Estimates, from a fitted model

# ML-estimated volume per atom V₀ [Å³/atom]; ML-estimated highest phonon frequency [cm-1]; ML-estimated Debye temperature [K]; ML-estimated thermal conductivity [W/(m K)]; ML-estimated bulk modulus [GPa]
ScH3I3N = 24, 2100, 151, 1.53, 13
Sm₂Se₄O₁₁ = 14.7, 890, 276, 1.48, 45
H₉BCN₃ (space group P2₁/c) = 8.8, 3800, 331, 2.66, 11
YMgN = 16.8, 480, 480, 29.0, 100
BaGd₂S₄ = 25, 310, 263, 1.36, 63
CsNaH₄SeO₅ = 13.6, 2400, 259, 0.74, 21
Sb₂S₂F₃ = 20, 500, 197, 1.20, 22
KY₂NbO₆ = 14.0, 770, 454, 2.24, 110